Nb2As (space group Pmma); ML-GGA-PBEsol; modulus of elasticity in shear 90 GPa
TlRaBr3 (space group Cmcm); ML-r2SCAN+rVV10; hole effective mass 1.62 m_0
MgO-Al2O3-SiO2-TiO2 glass (34.5 mol% SiO2, 19 mol% Al2O3 and 6 mol% TiO2, balance MgO); ML-r²SCAN (remark: a learned potential made the glass); formation energy E_f -3.00 eV per atom
Ta2O5-TiO2 glass (38.9 mol% Ta2O5, balance TiO2); ML-r2SCAN+rVV10 (remark: a learned potential made the glass); ΔE_f -3.13 eV per atom
CaLaGa2Al (space group P-4); ML-r²SCAN; Drude plasma frequency 2.51 eV
Y2O3-TiO2-Bi2O3 glass (43.4 mol% Y2O3 and 11.6 mol% Bi2O3, balance TiO2); ML-r²SCAN (remark: a learned potential made the glass); static dielectric constant ε_0 22.3
Ba2Ta2Sb6Pb3O22 (space group C222_1); ML-r²SCAN; hole effective mass 1.83 m_0
ZnSnSiO5 (space group Pnna); ML-r2SCAN+rVV10; hole effective mass 4.3 m_0
ScS (100) contact to KLaTe2 (10-14); ML-r2SCAN+rVV10 with HSE06 band edges (remark: this method failed a lab check); electron barrier height 0.27 eV
HgCd2Se3 (space group Fdd2), Hg on Cd's site, in the growth that favours it most; ML-r2SCAN with HSE06 band edges (remark: further charges may be stable); formation energy (E_F = E_g/2) 0.06 eV
BTe (space group C2/m); ML-r2SCAN+rVV10 (remark: without LO-TO splitting); highest optical phonon frequency at Γ 963 cm⁻¹
Cr2S4O11 (space group C2/m); ML-r²SCAN; ion-clamped dielectric constant (r²SCAN) 3.30
Be4Ge6Te5Se5 (space group Cmmm); ML-r2SCAN and r2SCAN+rVV10; high-frequency relative permittivity 14.5
B2O3-doped SiO2 glass (14.9 mol% B2O3); ML-r2SCAN+rVV10 (remark: a learned potential made the glass); density 2.11 g/cm³
SbAsH4 (space group P4/nbm); ML-r²SCAN; estimated band gap 1.22 eV
BL MoNiSO6; ML-r2SCAN+rVV10 (remark: this method failed a lab check); interlayer separation energy 0.421 J/m²